Surrogate-model predictions for possibly hypothetical materials (not first-principles results):

Compound & Space group & Case & Theory & Remark & Result \\
\hline
rhombohedral Cu$_{2}$GaSbS$_{4}$ & R3 & temp. 300 K & ML-DFT (r2SCAN) & - & κ$_{lat}$ without phonon-isotope scattering 2.8 W m⁻¹ K⁻¹ \\
NiIr/a-ZrO$_{2}$ & - & - & ML-DFT (r2SCAN) & a learned potential made the glass & unrelaxed W$_{sep}$ 2.1 J/m2 \\
tetragonal NbSb & P4/n & - & ML-DFT (r2SCAN) & - & shear elastic modulus 53 GPa \\
β-(Al$_{0.375}$Ga$_{0.625}$)$_{2}$O$_{3}$/β-Al$_{0.75}$In$_{0.25}$GaO$_{3}$ heterostructure on β-Al$_{0.5}$Ga$_{1.5}$O$_{3}$(010) & - & - & an ML model of a dielectric-dependent hybrid + SOC & this method failed a lab check & E$_{v}$(β-Al$_{0.75}$Ga$_{1.25}$O$_{3}$) - E$_{v}$(β-Al$_{0.75}$In$_{0.25}$GaO$_{3}$) 0.0 eV \\
amorphous Ge8Si16Te76 & - & - & an ML model of a learned potential & - & mass per unit volume 4.9 g/cm^3 \\
monoclinic K$_{3}$BiCd$_{2}$O$_{6}$ & C2/m & - & ML-r2SCAN+rVV10 & - & electron band mass 0.4 m₀ \\
melt-quenched amorphous Zn-Ga-Si-O (cation ratio Zn:Ga:Si = 60:24:16) & - & - & ML-DFT (r2SCAN) & a learned potential made the glass & static dielectric constant 11 \\
Ir$_{3}$Ta/a-Al$_{2}$O$_{3}$ & - & - & ML-DFT (r2SCAN) & a learned potential made the glass; this method failed a lab check & metal gate effective work function 4.7 eV \\
MgZnZr2O6 & R3 & - & ML-r2SCAN, quasi-harmonic to first order & - & mean linear thermal expansion coefficient at 300 K from r2SCAN 9 10⁻⁶/K \\
triclinic MnCl$_{3}$O$_{6}$(SO$_{4}$)$_{4}$ & P1 & - & ML-r2SCAN+rVV10 & - & shear elastic modulus 9 GPa \\
NbIr$_{3}$(111)/SrS(100) junction, fit 2 & - & - & ML-r2SCAN+rVV10 & this method failed a lab check & interfacial work of separation 1.3 J/m2 \\
orthorhombic CaSi$_{2}$O$_{5}$ & Pnma & neutral silicon vacancy, Si-rich & ML-DFT (r2SCAN) & - & formation energy E$_{f}$ 13.1 eV \\
O$_{4}$ReTi & Pmm2, #25 & T = 300 K & ML-DFT (r2SCAN) & - & κ$_{lat}$ without phonon-isotope scattering 16 W m⁻¹ K⁻¹ \\
monoclinic K$_{3}$Ce$_{2}$ThSe$_{6}$ & P2/c & (100) facet & ML-RPBE & - & DFT-RPBE CO adsorption energy -0.5 eV \\
ZrMoGe & Pnma & (210) surface & an ML model of the study of adsorption in HSE06+D4 (starting from r2SCAN's structures) & - & CO adsorption energy (HSE06+D4) -2.5 eV \\
XeIF$_{7}$(112)/MoP$_{2}$(010) junction & - & - & ML-r2SCAN+rVV10 & this method failed a lab check & interfacial work of separation 1.5 J/m2 \\